These notes report only estimates from a machine-learned model of what the named methods would give, not calculations or measurements. Some random noise has been added.

Within the ML-HSE06 approximation, the pair binding strength (energy by which the neutral pair lies below its separate neutral constituents) for the first-neighbour pair formed by the C interstitial and an interstitial Co atom in zinc-blende BAs takes the value 1.9 eV.
The segregation energy per atom (most stable interface position minus a position inside the semiconductor) for one Nb atom in an interstitial position at the interface that Si(111) forms with ScSi (remark: an idealized interface), according to ML-r2SCAN, is about -1.9 eV.
Entry for Au(001)/NaF(001) (rock salt structure) with P impurities at 1.1e15 cm⁻² between film and substrate (remark: not checked against measurements): ML-r2SCAN relaxed work of adhesion = 0.1 J/m2.
For Ag on the Y sublattice immediately neighbouring an interstitial vanadium atom in Y2O3 (Ia-3), we find the ML-HSE06 binding energy (drop in energy from two distant neutral defects to one neutral pair) to be 6.9 eV.
For the work of separation (relaxed separated slabs minus the joined interface, per unit area, with the impurity on its preferred side) for the Au(111)/corundum-type Ga2O3(11-20) interface with O impurities at 1.2e15 cm⁻² (remark: this method failed a lab check: a work of adhesion's change between two substrates), the ML-r2SCAN+rVV10 value is 0.6 J/m2.
